Estimates from a network trained on simulations for real and hypothetical materials (not simulated directly):

an ML model of a learned potential predicts that a-Ga–Ge–As–Te–S (11 at.% Ga, 8 at.% Ge, 31 at.% As, 33 at.% Te and 17 at.% S) has a density of 4.73 g/cm³. ML-r²SCAN gives Sc5Ge3 in No. 193 a mean linear thermal expansion at 300 K of 10.6 ppm/K. ML-r2SCAN+rVV10 with HSE06 band edges predicts that a Co-on-Ga substitution in Mg3Zn3GaAgS8 in No. 1 (in the growth limit that most favours this defect) (remark: further charges may be stable) has a formation energy with Fermi level in mid gap of 0.48 eV. ML-r2SCAN+rVV10 with HSE06 band edges gives AlP (110) (F-43m) covered by Zr3Se (110) (Pm-3n) (remark: this method failed a lab check) an electron barrier of 0.59 eV.